Estimated by a model fitted to DFT

## polar orthorhombic HfO2 [Pca21], Sn_Hf-H_i pair
ML-predicted HSE06 hybrid DFT results
remark: shallow levels aren't counted
(−/3−) thermodynamic transition level above the valence band edge: 4.73 eV